Predictions of a model fitted to DFT for materials that may not exist (not simulated directly):

Calculations on Sn(IO3)2 (space group P2_1) with ML-r2SCAN+U yield a shear modulus G of 20.9 GPa.